Cu2La2O8RhTi4 [Cm]
functional: ML-r²SCAN
lateral contraction ratio ν: 0.329

Cr3SiTe4 [Cmmm]
functional: ML-r²SCAN
lateral contraction ratio ν: 0.260

NiY2Zn [Amm2]
functional: ML-r²SCAN
lateral contraction ratio ν: 0.376

GeY3 [Im-3m]
functional: ML-r²SCAN
lateral contraction ratio ν: 0.243

Sc4SbPSe2 [P2/m]
functional: ML-r2SCAN+rVV10
lateral contraction ratio ν: 0.236

Ga3PtY [I-4m2]
functional: ML-r²SCAN
lateral contraction ratio ν: 0.341

Cu2NpO8Sr2Y [P4/mmm]
functional: ML-r²SCAN
lateral contraction ratio ν: 0.288

AgLi5Se3 [C2/c]
functional: ML-r²SCAN
lateral contraction ratio ν: 0.277

CoGaSr2 [R3m]
functional: ML-r2SCAN+rVV10
lateral contraction ratio ν: 0.338

Au4GaMg3 [P4/mmm]
functional: ML-r²SCAN
lateral contraction ratio ν: 0.378

TaTiPt6 [Pmm2]
functional: ML-r²SCAN
lateral contraction ratio ν: 0.343

Ca2IrMg3Ga4 [P-4m2]
functional: ML-r²SCAN
lateral contraction ratio ν: 0.316

GeN4Nb6 [Cmcm]
functional: ML-r²SCAN
lateral contraction ratio ν: 0.306

C21Fe14GeSn3Yb14 [P2_1]
functional: ML-r²SCAN
lateral contraction ratio ν: 0.253

Hf6Sc6AlGaSi4 [R3m]
functional: ML-r²SCAN
lateral contraction ratio ν: 0.253

Ni5OsSr [P4/mmm]
functional: ML-r²SCAN
lateral contraction ratio ν: 0.302

AlSn2Y2 [Immm]
functional: ML-r²SCAN
lateral contraction ratio ν: 0.272

Au2Fe3Si [P-1]
functional: ML-r²SCAN
lateral contraction ratio ν: 0.369

PdMn6GaGe5 [Cm]
functional: ML-r²SCAN
lateral contraction ratio ν: 0.227

Be3Ge2Si6YZr6 [Imma]
functional: ML-r²SCAN
lateral contraction ratio ν: 0.196

Mn2Rh3Zn [Immm]
functional: ML-r²SCAN
lateral contraction ratio ν: 0.303

Al3CdPd4Sr2 [P2_1/m]
functional: ML-r²SCAN
lateral contraction ratio ν: 0.381

Be4RhV5 [P4/mmm]
functional: ML-r²SCAN
lateral contraction ratio ν: 0.273

Ca3InMgP2 [Pmma]
functional: ML-r²SCAN
lateral contraction ratio ν: 0.229

AsLa2Rh4Si3 [P-4m2]
functional: ML-r²SCAN
lateral contraction ratio ν: 0.320

CaGa24Ge7InLa7 [P31m]
functional: ML-r²SCAN
lateral contraction ratio ν: 0.268

BLa2Os2Pd4 [P-6m2]
functional: ML-r²SCAN
lateral contraction ratio ν: 0.357

Ca2O6SbY [P2_1/c]
functional: ML-r²SCAN
lateral contraction ratio ν: 0.270

CuHf2N4Sc [Cmmm]
functional: ML-r²SCAN
lateral contraction ratio ν: 0.252

LaRu4Se12 [Im-3]
functional: ML-r²SCAN
lateral contraction ratio ν: 0.267

SrMn(SO4)2 [R-3]
functional: ML-r2SCAN+U
lateral contraction ratio ν: 0.274

Ag3S2Te [P2_1/m]
functional: ML-r2SCAN+rVV10
lateral contraction ratio ν: 0.387